Surrogate-model predictions

At the surrogate r²SCAN+rVV10 level, α-Pt2Si(112) grown on columbite MgNb2O6(010) (remark: this method failed a lab check: work of separation) shows a work of separation of 1 J/m2.

According to surrogate r²SCAN+rVV10, Fm-3m Ir(111) on Pnma YAlO3(001) (remark: this method failed a lab check: work of separation) has a work of separation of 1.6 J/m2.

At the surrogate r²SCAN+rVV10 level, P6/mmm CoSn(0001) on Pnma Ni3B(010) shows a work of separation of 4.5 J/m2.

At the surrogate r²SCAN+rVV10 level, Pm-3m HoTl(111) on Fddd Ag2SeO4(001) (remark: this method failed a lab check: work of separation) shows a work of separation of 3.6 J/m2.